Estimates for ideal, clean interfaces

According to estimated r²SCAN+rVV10, cubic ZrO$_{2}$ (110)/orthorhombic CdP$_{2}$ (100) has a work of separation W$_{sep}$ of 0.92 J/m2.

At the estimated r²SCAN+rVV10 level, R-3m PtTe(0001) on Pmmn TaNi3(100) shows a work of separation W$_{sep}$ of 2.09 J/m2.

According to estimated r²SCAN+rVV10, P63/mcm Sc5Si3(0001) on Pm-3m NiAl(110) has a work of separation W$_{sep}$ of 2.6 J/m2.

According to estimated r²SCAN+rVV10, CuAu (101)/VN (110) (remark: this method has passed no lab check, and failed one on pairs that react) has a work of separation W$_{sep}$ of 2.25 J/m2.